Machine-learning estimates, not calculations

{"formula": "zinc-blende GaSb", "sg": "F-43m", "case": "As on Sb's site next to a vacancy of Sb", "xc": "ML-predicted HSE06", "charge-neutral pair binding energy [eV]": 0.23}
{"formula": "monoclinic ZrO2", "case": "mobile interstitial Ru in charge state +2", "xc": "estimated r2SCAN", "activation energy for migration [eV]": 3.59}
{"formula": "alpha-quartz SiO2", "sg": "P3221", "case": "interstitial K next to interstitial Si", "xc": "ML-HSE06", "remark": "shallow levels aren't counted", "(+3/+1) level measured from the valence band maximum [eV]": 3.3}
{"formula": "4H-SiC", "case": "first-neighbour pair formed by an interstitial H atom and Au on the C sublattice", "xc": "ML-predicted HSE06", "binding energy (positive if they attract) (Au_C(0) + H_i(-1) → Au_C–H_i(-1)) [eV]": 1.98}
{"formula": "Hf0.5Zr0.5O2 in hafnia's polar orthorhombic form, with Hf and Zr in alternate (001) planes", "case": "substitutional In on the Zr site with Sr occupying one Hf site as its nearest neighbour", "xc": "ML-estimated HSE06", "remark": "shallow levels aren't counted", "+2/+1 ionization level above the VBM [eV]": 0.39}
{"formula": "InGaAs2", "case": "0 state of interstitially diffusing Cd, ordered zinc-blende", "xc": "ML-estimated r2SCAN", "diffusion barrier [eV]": 0.55}
{"formula": "tetragonal SrTiO3", "sg": "I4/mcm", "case": "complex of beryllium substituting for titanium and a Mg_Sr substitution", "xc": "estimated HSE06", "energy released by the reaction Be_Ti(0) + Mg_Sr(0) + h⁺ → Be_Ti–Mg_Sr(+1) [eV]": 0.37}
{"formula": "β-Si3N4", "sg": "P63/m", "case": "Zn at a Si site beside Ti in place of one Si atom", "xc": "ML-predicted HSE06", "remark": "shallow levels aren't counted", "position of the -2/-3 level above the VBM [eV]": 4.91}
{"formula": "α-Ge", "case": "complex of an extra O atom between lattice sites and the Pd-on-Ge substitution at nearest-neighbour separation", "xc": "ML-estimated HSE06", "equilibrium binding energy at the valence band's top [eV]": 0.48}
{"formula": "zinc-blende GaAs", "case": "complex of a zirconium atom occupying a gallium site and an extra, interstitial fluorine atom", "xc": "surrogate HSE06", "pair binding energy for a Fermi level at mid-gap [eV]": 0.68}
{"formula": "wurtzite AlN", "case": "complex of beryllium substituting for aluminum and indium on the aluminum site", "xc": "surrogate HSE06", "charge-conserving binding energy for Be_Al(-1) + In_Al(0) → Be_Al–In_Al(-1) [eV]": 0.08}
{"formula": "diamond cubic Si", "sg": "Fd-3m", "case": "Ge_Si substitution next to Pt substituting for Si", "xc": "estimated HSE06", "binding energy of the complex formed via Ge_Si(0) + Pt_Si(+1) → Ge_Si–Pt_Si(+1) [eV]": 0.06}
{"formula": "InGaZnO4", "sg": "P2/m", "case": "interstitial Pt diffusion, ordered crystalline, charge +1", "xc": "surrogate r2SCAN", "migration barrier [eV]": 1.06}
{"formula": "monoclinic HfO2", "case": "substitutional Ca on the Hf site paired with an extra Co atom between lattice sites at nearest-neighbour distance", "xc": "surrogate HSE06", "fixed-charge binding energy (q = -2) [eV]": 0.43}
{"formula": "zinc-blende CdTe", "sg": "F-43m", "case": "Cr_i-Li_i complex", "xc": "ML-HSE06", "binding energy (positive if they attract) (Cr_i(+2) + Li_i(+1) → Cr_i–Li_i(+3)) [eV]": -0.48}
{"formula": "wurtzite ZnO", "case": "nearest-neighbour configuration of the As-on-O substitution and Be at a site normally held by Zn", "xc": "ML-estimated HSE06", "remark": "shallow levels aren't counted", "transition level above valence band (+3/+2) [eV]": 0.51}
{"formula": "YF3", "sg": "Pnma", "case": "migration of interstitial strontium, orthorhombic, charge +2", "xc": "ML-predicted r2SCAN", "migration energy [eV]": 1.64}
{"formula": "bixbyite In2O3", "sg": "Ia-3", "case": "Si substituting for In beside a Ca atom occupying an In site", "xc": "ML-estimated HSE06", "equilibrium binding energy at the host's own trapped hole's level [eV]": 0.77}
{"formula": "β-Ga2O3", "case": "F replacing an O atom next to a Ni interstitial", "xc": "ML-estimated HSE06", "remark": "shallow levels aren't counted", "+2/+1 ionization level above the VBM [eV]": 2.71}
{"formula": "rutile SnO2", "sg": "P42/mnm", "case": "Ag on Sn's site next to C on O's site", "xc": "estimated HSE06", "charge-conserving binding energy for Ag_Sn(-1) + C_O(+2) → Ag_Sn–C_O(+1) [eV]": 4.94}
{"formula": "rock-salt MgO", "case": "N-on-O substitution adjacent to one C atom in place of a host O atom", "xc": "ML-estimated HSE06", "neutral complex dissociation energy [eV]": 1.82}
{"formula": "α-Al2O3", "case": "complex of Fe replacing an Al atom and substitutional Mg on the Al sublattice", "xc": "ML-predicted HSE06", "pair binding energy for a Fermi level at the conduction band's bottom [eV]": -0.85}
{"formula": "LaAlO3", "case": "interstitial Ca atom carrying total charge +2, rhombohedral", "xc": "ML-predicted r2SCAN", "migration enthalpy [eV]": 1.42}
{"formula": "AlAs", "case": "He_i with charge 0, zinc-blende", "xc": "ML-predicted r2SCAN", "energy barrier for diffusion (excluding formation) [eV]": 0.82}